Machine-learning estimates, not calculations

Calculations on R32 Ni3Se2(01-12) on P63/m Nb3S4(10-10) with surrogate r2SCAN+rVV10 yield an ideal work of separation of 1.18 J m-2. With surrogate r2SCAN+rVV10, we obtain for a Ni(100) (Fm-3m)/In(101) (I4/mmm) stack an ideal work of separation of 3 J m-2. Calculations on a Cu(100) (Fm-3m)/NiMnSb(100) (F-43m) stack with surrogate r2SCAN+rVV10 yield an ideal work of separation of 2.76 J m-2. With surrogate r2SCAN+rVV10, we obtain for Pm-3n Mo3Ga(110) on Pnma SrGd2O4(001) (remark: this method failed a lab check: work of separation) an ideal work of separation of 2.02 J m-2. With surrogate r2SCAN+rVV10, we obtain for a Mo5Si3(110) (I4/mcm)/Zr5Al3C(10-10) (P63/mcm) stack an ideal work of separation of 3.68 J m-2. With surrogate r2SCAN+rVV10, we obtain for a MgGeAs2(100) (I-42d)/Nb2Se9(010) (P-1) stack an ideal work of separation of 0.57 J m-2. Calculations on a Pt6Si5(001) (P21/m)/CaCrO4(110) (I41/amd) stack with surrogate r2SCAN+rVV10 (remark: this method failed a lab check: work of separation) yield an ideal work of separation of 0.98 J m-2. Calculations on a CdSiAs2(110) (I-42d)/BeTe(110) (F-43m) stack with surrogate r2SCAN+rVV10 yield an ideal work of separation of 1.21 J m-2. Calculations on R-3m SnSb2Te4(0001) on R-3 ZnTiO3(0001) with surrogate r2SCAN+rVV10 yield an ideal work of separation of 0.42 J m-2. With surrogate r2SCAN+rVV10, we obtain for a V2AlC(0001) (P63/mmc)/CoSb3(110) (Im-3) stack (remark: this method failed a lab check: work of separation) an ideal work of separation of 3.34 J m-2. With surrogate r2SCAN+rVV10, we obtain for CuAu(101) on Al2O3(0001) (corundum structure) (remark: this method failed a lab check: a work of adhesion's change between two substrates) an ideal work of separation of 1.19 J m-2. With surrogate r2SCAN+rVV10, we obtain for a Co2FeAl(100) (Fm-3m)/Bi2Al4O9(001) (Pbam) stack (remark: this method failed a lab check: work of separation) an ideal work of separation of 0.99 J m-2. With surrogate r2SCAN+rVV10, we obtain for a Pd2Ge(11-21) (P-62m)/In(101) (I4/mmm) stack an ideal work of separation of 1.84 J m-2. With surrogate r2SCAN+rVV10, we obtain for P-3m1 Ta2C(0001) on P63/mmc La(0001) an ideal work of separation of 3.04 J m-2. Calculations on a MgRh2O4(100) (Fd-3m)/CuInTe2(001) (I-42d) stack with surrogate r2SCAN+rVV10 yield an ideal work of separation of 2.43 J m-2. Calculations on a Co2FeAl(111) (Fm-3m)/MoO2(001) (P42/mnm) stack with surrogate r2SCAN+rVV10 yield an ideal work of separation of 2.82 J m-2. Calculations on an Ir2Si(001) (Pnma)/Ge(111) (Fd-3m) stack with surrogate r2SCAN+rVV10 (remark: this method failed a lab check: work of separation) yield an ideal work of separation of 2.71 J m-2. Calculations on a Sc5Ge3(0001) (P63/mcm)/SnTe(111) (Fm-3m) stack with surrogate r2SCAN+rVV10 (remark: this method failed a lab check: work of separation) yield an ideal work of separation of 2.07 J m-2. Calculations on a B(01-12) (R-3m)/BiVO4(010) (Pbcn) stack with surrogate r2SCAN+rVV10 yield an ideal work of separation of 2.84 J m-2. With surrogate r2SCAN+rVV10, we obtain for P-3m1 Sb2Te(0001) on I41/amd GdVO4(100) (remark: this method failed a lab check: work of separation) an ideal work of separation of 0.3 J m-2. Calculations on Pm-3m Ti3AlC(100) on Fm-3m NdS(100) with surrogate r2SCAN+rVV10 yield an ideal work of separation of 2.32 J m-2. Calculations on a TiC(100) (Fm-3m)/Sr3As4(010) (Fdd2) stack with surrogate r2SCAN+rVV10 (remark: this method failed a lab check: work of separation) yield an ideal work of separation of 0.84 J m-2. With surrogate r2SCAN+rVV10, we obtain for a HfRu(111) (Pm-3m)/ErMg(110) (Pm-3m) stack an ideal work of separation of 3.53 J m-2. With surrogate r2SCAN+rVV10, we obtain for a GaAs(110) (F-43m)/CsCl(100) (Pm-3m) stack an ideal work of separation of 0.52 J m-2. Calculations on a W(111) (Pm-3n)/NiAl(110) (Pm-3m) stack with surrogate r2SCAN+rVV10 yield an ideal work of separation of 4.28 J m-2. With surrogate r2SCAN+rVV10, we obtain for a Ti(0001) (P63/mmc)/BaO(100) (Fm-3m) stack (remark: this method failed a lab check: work of separation) an ideal work of separation of 1.52 J m-2. Calculations on a TaIr3(110) (Pm-3m)/TlErS2(0001) (R-3m) stack with surrogate r2SCAN+rVV10 (remark: this method failed a lab check: work of separation) yield an ideal work of separation of 1.29 J m-2. Calculations on a NiGe(101) (Pnma)/FeNi(101) (P4/mmm) stack with surrogate r2SCAN+rVV10 yield an ideal work of separation of 3.49 J m-2. With surrogate r2SCAN+rVV10, we obtain for a BaCeO3(001) (Pnma)/KBiS2(10-14) (R-3m) stack an ideal work of separation of 0.68 J m-2. Calculations on an Y2BiO2(103) (I4/mmm)/KF(100) (Fm-3m) stack with surrogate r2SCAN+rVV10 (remark: this method failed a lab check: work of separation) yield an ideal work of separation of 0.6 J m-2. Calculations on a FeAl3Si2(001) (Pbcn)/ZnIn2Te4(100) (I-4) stack with surrogate r2SCAN+rVV10 (remark: this method failed a lab check: work of separation) yield an ideal work of separation of 1.22 J m-2. With surrogate r2SCAN+rVV10, we obtain for Fm-3m Rh2P(111) on P42/mnm MnF2(110) (remark: this method failed a lab check: work of separation) an ideal work of separation of 0.65 J m-2.